Output of a DFT surrogate for possibly hypothetical materials

- Os(0001)/ZnO(11−20) stack: ML-r2SCAN+rVV10 (remark: this method failed a lab check) work of interfacial separation per unit area 1.80 J/m²
- Pt(111)/WSi2(101) stack: ML-r2SCAN+rVV10 (remark: this method failed a lab check) work of interfacial separation per unit area 4.45 J/m²
- RuAl(110)/N-terminated tungsten carbide-structured TaN(10−12) stack: ML-r2SCAN+rVV10 (remark: this method failed a lab check) work of interfacial separation per unit area 2.80 J/m²
- Ba(110)/Ta2O5(111) stack: ML-r2SCAN+rVV10 (remark: this method failed a lab check) work of interfacial separation per unit area 1.67 J/m²
- Co(0001)/Si2N2O(010) stack: ML-r2SCAN+rVV10 (remark: this method failed a lab check) work of interfacial separation per unit area 2.33 J/m²
- Ti(0001)/Y2Si2O7(110) stack: ML-r2SCAN+rVV10 (remark: this method failed a lab check) work of interfacial separation per unit area 1.85 J/m²
- Ni(111)/Ta-terminated Ta2B(001) stack: ML-r2SCAN+rVV10 (remark: this method failed a lab check) work of interfacial separation per unit area 5.38 J/m²
- Cr(110) on Mo2N(100) (anti-anatase structure): ML-r2SCAN+rVV10 (remark: this method failed a lab check) work of interfacial separation per unit area 3.88 J/m²
- Sr(111)/O-terminated PtCoO2(0001) stack: ML-r2SCAN+rVV10 (remark: this method failed a lab check) work of interfacial separation per unit area 3.76 J/m²
- Ga(010)/Ca-terminated CaTiO3(010) stack: ML-r2SCAN+rVV10 (remark: this method failed a lab check) work of interfacial separation per unit area 0.89 J/m²
- Pd(111)/zinc blende-structured BN(110) stack: ML-r2SCAN+rVV10 (remark: this method failed a lab check) work of interfacial separation per unit area 1.73 J/m²
- Pb(001)/Al-terminated Nb2AlC(0001) stack: ML-r2SCAN+rVV10 (remark: this method failed a lab check) work of interfacial separation per unit area 1.50 J/m²
- Sc(0001)/TiO2-terminated SrTiO3(001) stack: ML-r2SCAN+rVV10 (remark: this method failed a lab check) work of interfacial separation per unit area 3.28 J/m²
- Cu3Au(111)/CuAlO2(01−12) stack: ML-r2SCAN+rVV10 (remark: this method failed a lab check) work of interfacial separation per unit area 1.08 J/m²
- In(101)/Y2SiO5(001) stack: ML-r2SCAN+rVV10 (remark: this method failed a lab check) work of interfacial separation per unit area 0.73 J/m²
- Pb(111) on Ti-ended Ti3AlC2(0001) (312 MAX structure): ML-r2SCAN+rVV10 (remark: this method failed a lab check) work of interfacial separation per unit area 2.74 J/m²
- Ni(111) on Ti5Si3(10−10) (Mn5Si3 structure): ML-r2SCAN+rVV10 (remark: this method failed a lab check) work of interfacial separation per unit area 4.54 J/m²
- Fe(110)/VB(111) stack: ML-r2SCAN+rVV10 (remark: this method failed a lab check) work of interfacial separation per unit area 4.97 J/m²
- V(110)/Zr-terminated SrZrO3(101) stack: ML-r2SCAN+rVV10 (remark: this method failed a lab check) work of interfacial separation per unit area 2.15 J/m²
- Ag(001)/WO2(111) stack: ML-r2SCAN+rVV10 (remark: this method failed a lab check) work of interfacial separation per unit area 1.22 J/m²
- Bi(0001)/Ta-terminated Ta2N(10−11) stack: ML-r2SCAN+rVV10 (remark: this method failed a lab check) work of interfacial separation per unit area 2.45 J/m²
- K(110)/LaAlO3(10−14) stack: ML-r2SCAN+rVV10 (remark: this method failed a lab check) work of interfacial separation per unit area 0.47 J/m²
- Tl(0001)/Sn-terminated CaSnO3(010) stack: ML-r2SCAN+rVV10 (remark: this method failed a lab check) work of interfacial separation per unit area 0.93 J/m²
- Rh(001) on LiF(001) (rock salt structure): ML-r2SCAN+rVV10 (remark: this method failed a lab check) work of interfacial separation per unit area 0.46 J/m²
- Ir(001)/Hf-terminated SrHfO3(101) stack: ML-r2SCAN+rVV10 (remark: this method failed a lab check) work of interfacial separation per unit area 2.00 J/m²
- Al3Sc(111)/TiAl-terminated Ti3AlN(111) stack: ML-r2SCAN+rVV10 (remark: this method failed a lab check) work of interfacial separation per unit area 3.45 J/m²
- Fe(110)/C49-structured TiSi2(001) stack: ML-r2SCAN+rVV10 (remark: this method failed a lab check) work of interfacial separation per unit area 4.04 J/m²
- AgMg(110)/V2C(111) stack: ML-r2SCAN+rVV10 (remark: this method failed a lab check) work of interfacial separation per unit area 2.34 J/m²
- Ni(111)/PtSi(111) stack: ML-r2SCAN+rVV10 (remark: this method failed a lab check) work of interfacial separation per unit area 3.47 J/m²
- Tl(0001)/MoO3(100) stack: ML-r2SCAN+rVV10 (remark: this method failed a lab check) work of interfacial separation per unit area 0.71 J/m²
- Bi(0001)/ZnO(11−20) stack: ML-r2SCAN+rVV10 (remark: this method failed a lab check) work of interfacial separation per unit area 0.55 J/m²
- Na(110) on VC(001) (rock salt structure): ML-r2SCAN+rVV10 (remark: this method failed a lab check) work of interfacial separation per unit area 1.09 J/m²